Crystal & Functional & Remark & Mass density [g/cm3] \\
\hline
amorphous Hf55Si31B14 oxide & ML-r2SCAN+rVV10 & a learned potential made the glass & 6.14 \\
melt-quenched amorphous Si$_{0.32}$Mg$_{0.29}$Ba$_{0.19}$Y$_{0.2}$O$_{0.568}$N$_{0.568}$ & ML-r2SCAN+rVV10 & a learned potential made the glass & 4.15 \\
a-Co$_{44}$Y$_{39}$Fe$_{17}$ & ML-r²SCAN & a learned potential made the glass & 6.13 \\
a-La$_{57}$B$_{20}$Ta$_{6}$Fe$_{17}$ & ML-r²SCAN & a learned potential made the glass & 6.62 \\
melt-quenched amorphous Co$_{46}$P$_{27}$B$_{27}$ & ML-r²SCAN & a learned potential made the glass & 6.34 \\
a-W$_{48}$Ti$_{35}$Al$_{17}$ & ML-r²SCAN & a learned potential made the glass & 11.12 \\
amorphous Si54W29Zr17 oxide & ML-r2SCAN+rVV10 & a learned potential made the glass & 3.79 \\
a-Fe$_{37}$Al$_{57}$Nb$_{6}$ & ML-r²SCAN & a learned potential made the glass & 4.94 \\
melt-quenched amorphous Ge$_{15}$Si$_{11}$Te$_{74}$ & ML-r2SCAN+rVV10 & a learned potential made the glass & 5.10 \\
melt-quenched amorphous 52.4HfO$_{2}$-19Al$_{2}$O$_{3}$-28.6ZrO$_{2}$ (mol%) & ML-r2SCAN+rVV10 & a learned potential made the glass & 6.86 \\
melt-quenched amorphous 50.9HfO$_{2}$-33.5ZrO$_{2}$-8.7Al$_{2}$O$_{3}$-6.9Ta$_{2}$O$_{5}$ (mol%) & ML-r2SCAN+rVV10 & a learned potential made the glass & 7.42 \\
melt-quenched amorphous Y$_{0.69}$W$_{0.31}$O$_{1.152}$N$_{0.542}$ & ML-r2SCAN+rVV10 & a learned potential made the glass & 6.08 \\